Machine-learning estimates, not calculations

At the ML-estimated r2SCAN+rVV10 level, cubic YPo(100)/trigonal Tm$_2$O$_2$S(01-11) (remark: this method failed a lab check: work of separation) shows a work of interfacial separation of 1.34 J/m².
According to ML-estimated r2SCAN+rVV10, I4/m CsAgO(110) on Fm-3m PbSe(100) has a work of interfacial separation of 0.41 J/m².